Machine-learning estimates, not calculations

According to surrogate r2SCAN+rVV10, NbSe<sub>3</sub>(10-1) with a ZrGe(001) overlayer has a work of separation per unit area of 0.8 J/m².